Compound; Space group; Case; Functional; Remark; Result
CuBe2CoO4; R-3m; -; ML-r²SCAN+U; -; formation energy -2.0 eV per atom
amorphous lanthanum aluminum zirconium oxide (Al/(La+Al+Zr) = 0.15, Zr/(La+Al+Zr) = 0.09); -; -; ML-r²SCAN; a learned potential made the glass; static dielectric constant 24
crystalline NbPdC2/a-HfSiO4 interface; -; -; ML-r²SCAN; "a learned potential made the glass; this method failed a lab check"; effective work function 4.7 eV
YBi15Br48; Cm; -; ML-HSE06+D3; -; predicted band gap 3.4 eV
monoclinic Au3 Br17 Eu10; P21/m, #11; neutral missing bromine atom, Br-rich; ML-r²SCAN+rVV10; -; formation energy 3.5 eV
La3In/Si(100) stack, with Sn segregation; -; -; ML-r²SCAN with HSE06 band edges; this method failed a lab check; electron barrier 0.2 eV
monoclinic O4 W1 Zn2; C2/c, #15; hydrogen interstitial defect; ML-DD-RSH-CAM; further charges may be stable; transition level above valence band (0/-1) 1.8 eV
ScSbSe3; R3m; Sb on Se's site; ML-DD-RSH-CAM; further charges may be stable; transition level above valence band (0/-1) 0.0 eV
cubic Ag1 Ir2 Sn1; Fm-3m, #225; (211) surface plane; ML-r²SCAN; -; work function 4.6 eV
interface of GaSb with AlAsSb (Sb fraction 0.8125), strained to InP (001); -; -; ML-HSE06+SOC; this method failed a lab check; hole barrier from the first layer into the second 0.6 eV
TmAuGe; P63mc; (10-12) surface; ML-RPBE; -; adsorption energy of H by RPBE -0.4 eV
orthorhombic La3 N2 Si1; Cmcm, #63; -; ML-PBEsol; -; bulk modulus 90 GPa
crystalline Al3Ti/a-Al2O3 interface; -; -; ML-r²SCAN; a learned potential made the glass; unrelaxed work of separation 1.7 J/m²
β-Al1.5In0.25Ga0.25O3/β-Al1.25Ga0.75O3 on β-Al0.75Ga1.25O3(−201); -; -; an ML model of a dielectric-dependent hybrid+SOC; this method failed a lab check; hole barrier from the first layer into the second 0.2 eV
YIr2/GaN(000-1) stack; -; -; ML-r²SCAN with HSE06 band edges; this method failed a lab check; electron barrier 0.3 eV
orthorhombic Ag1 Co2 Cu8 Li1; Cmmm, #65; (041) surface plane; ML-PBEsol; -; surface energy 1.6 J/m²
monoclinic Ga1 O6 V2; Pc, #7; -; ML-HSE06; -; predicted band gap 2.2 eV
Fr2CsGdCl6; P-6c2; -; ML-HSE06; -; predicted band gap 6.0 eV
a-Mg0.7Y0.3O1.15/GaN heterojunction; -; -; ML-r²SCAN with hybrid band edges; "a learned potential made the glass; this method failed a lab check"; electron barrier 1.1 eV
tetragonal ThSiO4 (thorium silicate); I41/a, #88; at 300 K; ML-r²SCAN; -; isotopically pure lattice thermal conductivity 10 W/(m K)
trigonal Ga1 Pt2 Ti1 V2; P-3m1, #164; -; ML-r²SCAN; -; bulk modulus 175 GPa
tetragonal Al1 Ge2 Pt1 Sr1; I4mm, #107; -; ML-r²SCAN; -; plasma frequency 4.9 eV
rhombohedral Sb (antimony); R-3m, #166; dilute Ge solute; ML-r²SCAN+rVV10; -; heat of solution from its element 0.3 eV
amorphous SiO2/HfO2 stack with an oxide layer whose cations are 50% barium and 50% molybdenum; -; -; ML-r²SCAN; "a learned potential made the glass; this method failed a lab check; the HfO2 is largely crystalline"; threshold shift -0.85 V